Estimates, from a fitted model

For each compound: ML-estimated hardness [gigapascals]; ML-estimated Young's modulus [GPa]
Bi2 Ca2 S3 Te2 = 1.04, 55
B4 Ce1 Mo1 = 21.0, 363
GeAsAu = 4.86, 81
Ti₀.₄₉Hf₀.₅₁C = 27.4, 444
La1 Pd1 Si1 = 4.77, 90
ScLu6Ge6 = 4.97, 138
Cs1 Ni1 O3 = 3.32, 40.3
ErAu₃.₉₆Al₀.₀₄ = 2.21, 94
Pt₀.₉₄S₀.₀₆ = 1.17, 148
B2 Fe2 Sm1 = 8.5, 206
Eu1 Ga1 Na1 S3 = 2.14, 51
YNbPd2Ge2 = 6.3, 169
C4 Ga4 Ge1 = 9.2, 207
Ce1 Co3 Si1 = 7.3, 145
C6 Ge1 Ti5 W1 Zr1 = 14.7, 362
Co1 Te3 Tl4 = 0.93, 28.0
WSO5 = 3.62, 48.9
Ir1 Pd1 = 1.21, 311
Ge4 La1 = 2.47, 94
C4 Hf1 Mo1 Ti1 Zr1 = 23.7, 429
Bi1.37Sb0.55Pt0.9Ni0.1 = 4.74, 105
trititanium tetranitride (Fd-3m) = 17.3, 364
Ge31Mo17 = 6.9, 302
Ti0.86Zr0.14 = 2.34, 112
Pt₀.₅₉₄Sr₀.₃₉₆Pd₀.₀₈Se₂ = 1.80, 49.3
Al10CuPb9 = 1.96, 58
Ta0.98Re0.02 = 1.56, 190
Mn1 Ni1 Pt1 Rh1 = 2.53, 226
O4 Si1 Sn1 = 11.9, 195
C2 Ge1 Mo2 Ti1 = 5.1, 299
Si1 W1 = 12.4, 372
Cd1 Ge1 Sr1 = 2.39, 74